According to ML-r2SCAN, the (121) surface of MnSb2 (space group Pnnm) has a surface energy σ of 0.61 J/m².

At the ML-r2SCAN with HSE06 band edges level, a Zr atom occupying a N lattice site (ZrN) in NbMg₂N₃ (space group C2/c) (remark: further charges may be stable) shows a trap level Et − Ev (0/+) of 1.90 eV.

According to ML-r2SCAN, KGeTaO₅ (space group P2₁/c) has an E_f of -2.52 eV/atom.

According to ML-r2SCAN, the (01-12) face of Fe₂PbAs₂O₇ (space group R32) has a surface energy σ of 0.44 J/m².

According to ML-r2SCAN0, Er2MoO6 (space group P2/c) (remark: without LO-TO splitting) has an ω_max(Γ) of 875 1/cm.

At the ML-r2SCAN with HSE06 band edges level, HfGa3 on AlSb(110) (remark: this method failed a lab check) shows an n-type SBH of 0.95 eV.

At the ML-r2SCAN+rVV10 level, a neutral Hf vacancy (VHf) in Ta₃HfO₆ (space group R-3) (under hafnium-rich conditions) shows a formation enthalpy of 7.76 eV.

According to ML-r2SCAN+rVV10, a-Te₃₅Se₃₅As₁₈Sb₁₂ (remark: a learned potential made the glass) has a Young's modulus of elasticity of 18.0 GPa.

According to ML-r2SCAN+rVV10, a film of Ni(001) on ZrSi(210) (remark: this method failed a lab check) has a work of separation (WoS) of 4.08 J/m².

According to ML-r2SCAN, Na2CuOs4Ge4 (space group I4/mmm) has an elastic shear modulus of 38.9 GPa.

At the ML-r2SCAN+rVV10 level, monolayer ZrSe2 on Os(0001) shows a work of separation without relaxation of 1.47 J/m².

According to ML-r2SCAN, BeSr₃Ba₆I₁₆F₄ (space group I4/mmm) has an ε_inf of 3.64.

At the ML-r2SCAN with HSE06 band edges level, Pd3P on Ge(111) (remark: this method failed a lab check) shows an n-type SBH of 0.63 eV.

At the ML-r2SCAN with HSE06 band edges level, a B vacancy (VB) in Sr₇ZrB₆O₁₈ (space group R-3) (remark: further charges may be stable) shows an acceptor ionization energy (-/0) of 2.30 eV.

According to ML-r2SCAN with HSE06's shift, amorphous N73Al22Cu5 oxide (remark: a learned potential made the glass; this method failed a lab check) has a predicted Eg (Tauc) of 4.37 eV.

According to ML-r2SCAN with HSE06 band edges, Sn on Sb's site in ZnSb (space group Pbca) (remark: further charges may be stable) has an acceptor ionization energy (-/0) of 0.00 eV.